Rough figures, taken from calculations and perturbed at random

Calculations on Si on the Ge site paired with a Ge vacancy in charge state -4 in rutile GeO2 with approximate r2SCAN yield a diffusion barrier (along [0 0 1]) of 2.88 eV.
With approximate r2SCAN, we obtain for C_i in Rh (fcc) a kinetic barrier to long-range diffusion (in all three dimensions) of 1.49 eV.